Learned estimates of DFT results for possibly hypothetical materials (not first-principles results)

[ML-r2SCAN+rVV10] film of PbFCl-type BaHBr(001) on tetragonal BaTe2(100) (remark: this method failed a lab check): interface separation energy = 0.4 J m⁻²
[ML-r2SCAN+rVV10] Fm-3m Co2MnSi(211) on P6/mmm NbAu2(10-10) (remark: this method failed a lab check): interface separation energy = 4.6 J m⁻²
[ML-r2SCAN+rVV10] film of tetragonal Mo2B(101) on tetragonal Hf3Ge2(100) (remark: this method failed a lab check): interface separation energy = 4.5 J m⁻²
[ML-r2SCAN+rVV10] film of rhombohedral PdCoO2(01-15) on tetragonal Cu2ZnGeSe4(001), fit 2 (remark: this method failed a lab check): interface separation energy = 1.5 J m⁻²
[ML-r2SCAN+rVV10] film of MAX-phase Ti2AlN(0001) on zircon-type HfSiO4(100) (remark: this method failed a lab check): interface separation energy = 2.1 J m⁻²
[ML-r2SCAN+rVV10] film of C15 ScNi2(100) on hexagonal MoN(11-20) (remark: this method failed a lab check): interface separation energy = 4.0 J m⁻²
[ML-r2SCAN+rVV10] film of fcc Ac(111) on cubic SnF3(100) (remark: this method failed a lab check): interface separation energy = 3.8 J m⁻²
[ML-r2SCAN+rVV10] film of hexagonal ZnO(11-20) on monoclinic La2Si2O7(011) (remark: this method failed a lab check): interface separation energy = 1.1 J m⁻²
[ML-r2SCAN+rVV10] film of cubic GeTe(100) on cubic BaZrO3(100) (remark: this method failed a lab check): interface separation energy = 0.7 J m⁻²
[ML-r2SCAN+rVV10] film of orthorhombic SrN6(001) on rhombohedral RbHoS2(0001) (remark: this method failed a lab check): interface separation energy = 0.2 J m⁻²
[ML-r2SCAN+rVV10] film of monoclinic Ni5Ge3(001) on orthorhombic FeP2(010) (remark: this method failed a lab check): interface separation energy = 2.7 J m⁻²
[ML-r2SCAN+rVV10] Pm-3m RuAl(111) on Im-3m W(110) (remark: this method failed a lab check): interface separation energy = 5.6 J m⁻²